Output of a DFT surrogate for materials that may not exist (not calculations)

[ML-r2SCAN+rVV10] amorphous Hf61Si34Au5 oxide (remark: a learned potential made the glass): volumetric mass density = 6.9 g/cm3
[ML-r2SCAN+rVV10] amorphous Sn87In13 oxide (remark: a learned potential made the glass): volumetric mass density = 6.6 g/cm3
[ML-r2SCAN+rVV10] amorphous magnesium aluminum oxide (Mg₀.₆₆Al₀.₃₄O₁.₁₇) (remark: a learned potential made the glass): volumetric mass density = 3.0 g/cm3
[ML-r²SCAN] amorphous Zr-Pd-Ca-Ti alloy (35 at.% Pd, 19 at.% Ca and 6 at.% Ti, balance Zr) (remark: a learned potential made the glass): volumetric mass density = 6.4 g/cm3
[ML-r2SCAN+rVV10] a-Se-Al-Te (32 at.% Al and 17 at.% Te, balance Se) (remark: a learned potential made the glass): volumetric mass density = 4.2 g/cm3
[ML-r2SCAN+rVV10] amorphous hafnium silicon aluminum oxide (Hf₀.₆₇Si₀.₂₂Al₀.₁₁O₁.₉₄₅) (remark: a learned potential made the glass): volumetric mass density = 7.3 g/cm3
[ML-r2SCAN+rVV10] a-Zn-S-Se (43 at.% S and 14 at.% Se, balance Zn) (remark: a learned potential made the glass): volumetric mass density = 4.0 g/cm3
[ML-r2SCAN+rVV10] a-N-Se-Sb (39 at.% Se and 22 at.% Sb, balance N) (remark: a learned potential made the glass): volumetric mass density = 4.7 g/cm3
[ML-r²SCAN] amorphous Zr64Fe36 (remark: a learned potential made the glass): volumetric mass density = 6.9 g/cm3
[ML-r2SCAN+rVV10] a-Al-La-B-O (cation ratio Al:La:B = 65:28:7) (remark: a learned potential made the glass): volumetric mass density = 4.2 g/cm3
[ML-r2SCAN+rVV10] amorphous tin zinc germanium oxide (Sn₀.₅₉Zn₀.₃₃Ge₀.₀₈O₁.₆₇) (remark: a learned potential made the glass): volumetric mass density = 6.2 g/cm3
[ML-r2SCAN+rVV10] amorphous Hf39Zr31Ba16Si14 oxide (remark: a learned potential made the glass): volumetric mass density = 6.4 g/cm3
[ML-r2SCAN+rVV10] amorphous tellurium bismuth oxide (Te₀.₇₇Bi₀.₂₃O₁.₈₈₅) (remark: a learned potential made the glass): volumetric mass density = 6.3 g/cm3
[ML-r2SCAN+rVV10] a-SiZrON (21.7 at.% Si, 17.7 at.% Zr, 24.2 at.% O and 36.4 at.% N) (remark: a learned potential made the glass): volumetric mass density = 4.2 g/cm3
[ML-r2SCAN+rVV10] amorphous Zr37Nb32Hf31 oxide (remark: a learned potential made the glass): volumetric mass density = 6.3 g/cm3
[ML-r²SCAN] a-Si-Ni-B (40 at.% Ni and 19 at.% B, balance Si) (remark: a learned potential made the glass): volumetric mass density = 5.5 g/cm3